Formula & Space group & Case & Method & Remark & Result \\
\hline
non-crystalline GeSiAsSe (atomic ratio Ge:Si:As:Se = 14:13:21:52) & - & - & ML-r2SCAN+D3 & a learned potential made the glass & formation energy per atom -0.2 eV/atom \\
YScTi & P4/nmm & - & ML-DFT-r2SCAN & - & G-modulus 29 GPa \\
1L-PtS₂ contacted by Nb(100) & - & - & ML-r2SCAN+rVV10 & - & rigid work of separation 6.3 J/m^2 \\
tetragonal AlAu₄ & No. 87 & (310) surface & ML-DFT-r2SCAN & - & E_surf 0.9 J/m^2 \\
orthorhombic Cd₃Ba₂Ge₄ & No. 64 & (110) surface & ML-DFT-r2SCAN & - & vacuum work function 3.3 eV \\
monoclinic VMgBr₄ & No. 10 & - & ML-r2SCAN+U & - & G-modulus 10 GPa \\
AlGaSb3P2 & R3m & - & ML-GW (G0W0 from HSE06) & - & estimated Eg 0.5 eV \\
Sn in the Al matrix (T = 900 K) & - & - & ML-DFT-r2SCAN & - & segregation free energy at grain boundaries (ΔF_seg) -0.6 eV \\